Machine-learning estimates, not calculations

Formula & Method & Remark & Interfacial work of separation [J/m^2] \\
\hline
Fd-3m LaMg2(100) on Pm-3m RuAl(100) & ML-predicted r2SCAN+rVV10 & - & 3.9 \\
I4/mmm HfH2(101) on P6/mmm YCu5(10-10) & ML-predicted r2SCAN+rVV10 & - & 2 \\
Pnma NiSi(011) on I4/mmm Mn2Au(103) & ML-predicted r2SCAN+rVV10 & - & 2.8 \\
P63/mmc Ti2GaN(0001) on Pm-3m LaAlO3(110) & ML-predicted r2SCAN+rVV10 & this method failed a lab check: work of separation & 2.6 \\